Estimated by a model fitted to DFT

{"formula": "cubic LaPb3(111) deposited on cubic LaSn3(111)", "xc": "surrogate r2SCAN+rVV10", "ideal work of separation [J/m²]": 1.42}
{"formula": "I41/amd YSi2(001) on Fd-3m HfMo2(100)", "xc": "surrogate r2SCAN+rVV10", "ideal work of separation [J/m²]": 4.61}